Approximate values from a learned model for known or invented materials (not first-principles results):

Q: What does ML-r2SCAN with HSE06 band edges give for the point defect Li_Mg in Mg2SnGeP4 (I-4) (remark: further charges may be stable)?
A: The (1+/0) charge transition level above the VBM is 0.1 eV.